Estimates, from a fitted model

For each compound: ML-estimated shear modulus [GPa]; ML-estimated room-temperature thermal conductivity [W/(m K)]; ML-estimated bulk modulus [gigapascals]; ML-estimated volume per atom [Å³]
Cr0.1Fe0.9F3: 30, 3.7, 20.6, 12.98
CdLiF3 (space group Pm-3m): 29, 2.9, 69, 11.96
TlCF5: 5.1, 0.72, 12.4, 15.60
Sm2Hf2O7: 90, 2.0, 175, 13.51
Al0.712Ga0.178Ge2: 35, 19, 66, 20.1
Na0.94K0.06LiO: 38, 4.0, 59, 11.37
VHO2: 68, 8, 131, 8.69
Zr0.85Ti0.15: 37, 16, 92, 22.4
CaCu2I4O13: 21, 1.4, 37.2, 14.81
Cs0.6Rb1.4 (space group Im-3m): 0.8, 28, 2.33, 96.9
CeB2Ir2N: 90, 7.6, 226, 12.66
Ta2C3: 210, 34, 314, 10.40
Au12Mg: 29, 120, 157, 16.89
Ag0.82Sn0.18: 24, 63, 88, 17.93
Sr5Ge3IrO13: 39, 1.9, 92, 14.59
SnYbF7 (space group P21): 27, 2.5, 40.5, 14.78
IrY3N: 51, 5.1, 116, 20.4
titanium diphosphide: 100, 13, 151, 14.40
Al2SrDy2S7: 30, 1.0, 59, 22.3
Nd2Fe2BaO7: 71, 3.6, 148, 13.26
Al3Mg: 28, 150, 62, 18.04
Mg2SiH2O5: 44, 6.3, 70, 9.93
Zr2Ti: 36, 18, 92, 21.4
Ge2Rh: 60, 15, 151, 15.90
tellurium dichloride: 8, 1.2, 14.9, 29.7
AlGe2Pd3: 38, 15, 140, 15.05
Al0.8Co6.32Mo0.044Nb0.836 (space group Pm-3m): 80, 24, 190, 11.92
Fe2SrNd2O7 (space group I4/mmm): 74, 3.8, 156, 12.75
V2N3B2: 190, 27, 261, 8.09
Eu2.9Ho1.1Bi3: 24, 1.3, 43.9, 34.0
GaH2 (space group Fm-3m): 10, 7.4, 15.0, 13.08
Fe0.9024V0.0376O: 51, 5.0, 162, 10.16